amorphous Ta56Ti31Ge13 oxide by ML-r2SCAN+rVV10 (remark: a learned potential made the glass) => per-atom formation energy -2.94 eV/atom
largely disordered Y3Re/ZrO2 by ML-DFT-r2SCAN (remark: a learned potential made the glass) => unrelaxed W_sep 4.80 J/m^2
InAlSb (18.75% In)/Al0.4375Ga0.5625As0.5Sb0.5 interface (substrate: GaSb(001)) by ML-HSE06+SOC (remark: this method failed a lab check) => CBM of the second layer relative to the first layer -0.47 eV
NiSi (011) on a ScAlN2 (010) [wurtzite (10-10)] substrate by ML-r2SCAN+rVV10 with HSE06 band edges (remark: this method failed a lab check) => n-SBH 1.68 eV
cubic CoP3 [Im-3], antimony substituting for phosphorus, growth conditions most conducive to defect formation by ML-r2SCAN with HSE06 band edges (remark: further charges may be stable) => formation energy with the Fermi level at midgap 0.83 eV
triclinic Hf3Zr4TaBiO18 [P1] by ML-DFT-r2SCAN => m_h 3.7 m₀
rhombohedral Ba3CaZrAs4 [R3] by ML-r2SCAN and r2SCAN+rVV10 => ε(0) 15.5
a-As3Ge18Se65Te14 by ML-r2SCAN with HSE06's shift (remark: a learned potential made the glass; this method failed a lab check) => estimated optical band gap (Tauc) 1.41 eV
orthorhombic YTiAsO6 [Pma2], temperature: 300 by ML-DFT-r2SCAN => Tr(κ_L)/3 of the isotopically pure material at room temperature (BTE, r2SCAN functional) 7.1 W/m·K
trigonal CrCdInSe4 [P31m] by ML-r2SCAN+rVV10 => m_h 1.06 m₀
alpha-Cr, isolated Rh solute atom by ML-DFT-r2SCAN => enthalpy of solution from the pure element 0.19 eV
In (001)/ML ZrNCl by ML-r2SCAN+rVV10 with HSE06 band edges (remark: this method failed a lab check) => n-SBH 0.18 eV
La8RuRhNi2 [P2/m] by ML-DFT-r2SCAN => estimated energy gap 0.00 eV
orthorhombic BiInSn2Se5 [Cmc21], at 300 kelvin by ML-r2SCAN+rVV10 => lattice thermal conductivity without isotope scattering 0.78 W/m·K
orthorhombic YTeAt [Pmmn] by ML-r2SCAN+rVV10 => formation energy -1.54 eV/atom
a-Hf0.46Ta0.34La0.16Si0.04O2.09 by ML-r2SCAN+rVV10 (remark: a learned potential made the glass) => per-atom formation energy -3.48 eV/atom